# ML estimates for known or invented materials

We ran ML-HSE06 with spin–orbit coupling on the In0.625Al0.1875Ga0.1875As/AlxGa1−xSb (x = 0.125) interface, (110) orientation, at the in-plane lattice constant of In0.96Ga0.04P (remark: this method failed a lab check) and found that its valence band step from Al0.125Ga0.875Sb to In0.625Al0.1875Ga0.1875As is -0.92 eV.
We ran ML-r2SCAN with HSE06 band edges on the interface between ZrPt3 and SiGe(110) (remark: this method failed a lab check) and found that its electron Schottky barrier is 0.71 eV.
When Ga3Sc5 [C2/m] is calculated with ML-r2SCAN meta-GGA, the predicted band gap Eg is 0.00 eV.
When NiZrGa amorphous alloy (atomic ratio Ni:Zr:Ga = 58:33:9) is calculated with ML-r2SCAN meta-GGA (remark: a learned potential made the glass; the modulus is about 15% above a fully relaxed glass's), the tensile modulus is 104 GPa.
We ran ML-r2SCAN+rVV10 with HSE06 band edges on F_Se in zirconium diselenide [P-3m1] (under the most favorable growth conditions for the defect) (remark: further charges may be stable) and found that its formation energy with the Fermi level at midgap is 0.45 eV.
We ran ML-HSE06 hybrid DFT on K2ZrGe3O9·H2O [P2_12_12_1] and found that its predicted band gap Eg is 5.62 eV.
We ran ML-r2SCANh on InZn2Be3LaTe7 [P-4m2] and found that its heat of formation is -0.67 eV atom⁻¹.
When SnCr6La [I4/mmm] is calculated with ML-r2SCAN meta-GGA, the predicted band gap Eg is 0.00 eV.
We ran ML-r2SCAN meta-GGA on tungsten dissolved at low concentration in aluminum [Fm-3m] and found that its enthalpy of solution from the pure element is -0.13 eV.
We ran ML-HSE06 hybrid DFT on Sb on Si's site in Cd2GeSiP4 [I-4] (remark: further charges may be stable) and found that its ε(0/+) − Ev is 1.58 eV.
We ran ML-r2SCAN+rVV10 on BaZnF4 [Cmce] and found that its static relative permittivity is 12.2.
We ran ML-r2SCAN+U on the SnTiF6(01-12) surface [R-3] (from the bulk band edges) and found that its VBM depth below vacuum is 7.58 eV.
We ran ML-r2SCAN meta-GGA on NH4YP4O12 [C2/c] (remark: without LO-TO splitting) and found that its top zone-centre optical mode is 3523 cm-1.
We ran ML-r2SCAN meta-GGA on the TaTiSbO6(001) surface [P-1] and found that its VBM depth below vacuum is 6.18 eV.
We ran ML-r2SCAN with HSE06 band edges on W on Nb's site in Nb2O5 [C2/m] (remark: further charges may be stable) and found that its ε(0/+) − Ev is 3.21 eV.
When the Zn2Nb10SbAs(11-20) surface [R3m] is calculated with ML-r2SCAN meta-GGA, the r2SCAN Ead(OOH) is 1.77 eV.
When amorphous Se65Al35 oxide is calculated with ML-r2SCAN meta-GGA (remark: a learned potential made the glass), the predicted bandgap with tail states is 3.33 eV.
When NbRbTeO6 [Imma] is calculated with ML-r2SCANh, the static relative permittivity is 23.9.
When V3Sr2As8O25 [P3_1] is calculated with ML-r2SCAN meta-GGA (remark: without LO-TO splitting), the top zone-centre optical mode is 936 cm-1.
We ran ML-HSE06 hybrid DFT on MoTi6Y2N9 [R-3] and found that its predicted band gap Eg is 0.00 eV.
When the SrSnO3/CaSnO3 interface, (001) orientation, at the in-plane lattice constant of LaAlO3 is calculated with an ML model of a dielectric-dependent hybrid with spin–orbit coupling (remark: this method failed a lab check), the valence band step from CaSnO3 to SrSnO3 is 0.07 eV.
We ran ML-HSE06 hybrid DFT on O_i in silver metaborate [I-4m2] (remark: further charges may be stable) and found that its ε(0/+) − Ev is 0.31 eV.
We ran ML-r2SCAN+rVV10 on As26H31Ir3O6 [P1] and found that its electron effective mass is 2.8 m₀.
When a-Ti–Y–Si–O–N (13.1 at.% Ti, 12.4 at.% Y, 12 at.% Si, 50 at.% O and 12.5 at.% N) is calculated with ML-HSE06 hybrid DFT (remark: a learned potential made the glass), the predicted bandgap with tail states is 3.55 eV.
We ran ML-HSE06 hybrid DFT on a-Al–Sr–Si–O (22.7 at.% Al, 12.4 at.% Sr, 6.2 at.% Si and 58.8 at.% O) (remark: a learned potential made the glass) and found that its predicted bandgap with tail states is 5.08 eV.
We ran ML-r2SCAN meta-GGA on PtPd2Bi2Fe3Zr2 [P-62c] and found that its plasma frequency is 2.16 eV.
We ran ML-r2SCAN meta-GGA on CuGa2Al4P8 [Imm2] and found that its high-frequency dielectric constant ε∞ (r2SCAN) is 10.1.
When BiOBr monolayer/VSe2 is calculated with ML-r2SCAN+rVV10, the Wad (unrelaxed) is 0.24 J/m².
We ran ML-r2SCAN meta-GGA on a GaMo electrode on Al2O3 (remark: a learned potential made the glass; this method failed a lab check) and found that its gate electrode EWF is 4.09 eV.
We ran ML-r2SCAN+D3 on a-GaGeSi (atomic ratio Ga:Ge:Si = 12:71:17) (remark: a learned potential made the glass) and found that its ΔE_form is -0.25 eV atom⁻¹.
We ran an ML model of a dielectric-dependent hybrid with spin–orbit coupling on the β-Al0.25In0.5Ga1.25O3/β-(AlxGa1−x)2O3 (x = 0.125) interface, (010) orientation, at the in-plane lattice constant of β-Al0.75Ga1.25O3 (remark: this method failed a lab check) and found that its valence band step from β-Al0.25Ga1.75O3 to β-Al0.25In0.5Ga1.25O3 is 0.18 eV.
We ran an ML model of a learned potential on a-Y–Si–Ti–O–N (17.1 at.% Y, 15.9 at.% Si, 4.9 at.% Ti, 51.5 at.% O and 10.6 at.% N) and found that its specific mass is 4.02 g cm⁻³.